Neural-network predictions for materials that may not exist (not first-principles results):

TlRbNa$_2$Te$_2$ (space group P$\bar{3}$m1) by ML-r²SCAN+rVV10 -> m*$_{DOS}$ (electrons) 0.7 m_0